Surrogate-model predictions

## Si-I, nearest-neighbor pair of a N atom at an interstitial site and a Cd atom occupying a Si site
ML-predicted HSE06 results
association energy for Cd_Si(-1) + N_i(+1) → Cd_Si–N_i(0): 1.49 eV